Predictions of a model fitted to DFT for possibly hypothetical materials (not first-principles results):

formula & functional & remark & formation energy relative to the pure elements [eV/atom] \\
\hline
Al30.5Mg5.2Hf4.4O59.8 glass & ML-r2SCAN+rVV10 & a learned potential made the glass & -3.26 \\